According to ML-r2SCAN+rVV10, Bi6SnLa2 in C2/m has an unscreened plasma frequency of 3.41 eV. At the ML-DFT (r2SCAN) level, Ag8Co21InGe3 in Pmma shows an unscreened plasma frequency of 3.79 eV. According to ML-DFT (r2SCAN), AlRuIrO6 in P-31c has an unscreened plasma frequency of 1.56 eV. According to ML-DFT (r2SCAN), Sr2Ni4Ga3Sn in P-4m2 has an unscreened plasma frequency of 4.22 eV. According to ML-DFT (r2SCAN), Ca2NiCu3 in P-3m1 has an unscreened plasma frequency of 4.05 eV. According to ML-DFT (r2SCAN), Ag8Fe4Hf in I4/mmm has an unscreened plasma frequency of 4.12 eV. According to ML-DFT (r2SCAN), Zr3V4Si8Pd in Cmc21 has an unscreened plasma frequency of 1.93 eV. At the ML-DFT (r2SCAN) level, Al2ZnIr4Ni in P4/mmm shows an unscreened plasma frequency of 5.15 eV. At the ML-DFT (r2SCAN) level, Al8PtY2 in P4/mmm shows an unscreened plasma frequency of 4.84 eV. At the ML-DFT (r2SCAN) level, Ca2CoSn2 in C2/m shows an unscreened plasma frequency of 1.73 eV. According to ML-DFT (r2SCAN), Mn9Zr2Sc in C2 has an unscreened plasma frequency of 1.16 eV. At the ML-DFT (r2SCAN) level, BiAu4Sb in F-43m shows an unscreened plasma frequency of 4.06 eV. According to ML-DFT (r2SCAN), Gd2CoGa8 in P4/mmm has an unscreened plasma frequency of 4.33 eV. At the ML-DFT (r2SCAN) level, Cr7Bi2Mo2Se4 in I4mm shows an unscreened plasma frequency of 2.10 eV. At the ML-DFT (r2SCAN) level, CuTiLaAs2 in I-4m2 shows an unscreened plasma frequency of 2.10 eV. At the ML-DFT (r2SCAN) level, Mn6Cu3SbAs3Rh27 in P21/c shows an unscreened plasma frequency of 2.45 eV. At the ML-DFT (r2SCAN) level, Sn2Ni9Sb in P4/mmm shows an unscreened plasma frequency of 2.39 eV. According to ML-r2SCAN, from the Fermi surface, Ta3VRh2 in Fmm2 has a mean plasma frequency of 3.60 eV. According to ML-DFT (r2SCAN), Pt13Zn2Y4La2 in Fmmm has an unscreened plasma frequency of 2.74 eV. According to ML-DFT (r2SCAN), In3IrRh2 in P3m1 has an unscreened plasma frequency of 4.74 eV. At the ML-DFT (r2SCAN) level, IrBaAsF in P4/nmm shows an unscreened plasma frequency of 2.96 eV. According to ML-DFT (r2SCAN), In4NiCoSc2 in Amm2 has an unscreened plasma frequency of 2.94 eV. At the ML-DFT (r2SCAN) level, ZrMn2Nb2 in Cm shows an unscreened plasma frequency of 2.28 eV. At the ML-DFT (r2SCAN) level, Zr3Hf2Mg in P4/mmm shows an unscreened plasma frequency of 3.38 eV. According to ML-DFT (r2SCAN), Ti2SrYO4 in P2/m has an unscreened plasma frequency of 2.49 eV. According to ML-DFT (r2SCAN), Ga2ZnRu4Fe in P4/mmm has an unscreened plasma frequency of 4.12 eV. At the ML-DFT (r2SCAN) level, PdNiV in C2/m shows an unscreened plasma frequency of 3.53 eV. At the ML-DFT (r2SCAN) level, Y8Cu4B13Pt3 in P-42m shows an unscreened plasma frequency of 2.33 eV. According to ML-DFT (r2SCAN), DyMnSi in Pnma has an unscreened plasma frequency of 1.76 eV. According to ML-DFT (r2SCAN), SrAg2Y3 in C2/m has an unscreened plasma frequency of 2.07 eV. At the ML-DFT (r2SCAN) level, In4Ni2Tm5 in Pbam shows an unscreened plasma frequency of 3.09 eV. According to ML-DFT (r2SCAN), Ga4SnRh in P-62m has an unscreened plasma frequency of 5.51 eV.